Learned estimates of DFT results for possibly hypothetical materials (not simulated directly).

A dilute Sc solute in Zn (space group P63/mmc) was studied in ML-DFT-r2SCAN, where its heat of solution with respect to the pure elemental solute equals -0.84 eV. B8HfIn5O24PbSc (space group R3) was studied in ML-DFT-r2SCAN, where its formation energy equals -2.49 eV per atom.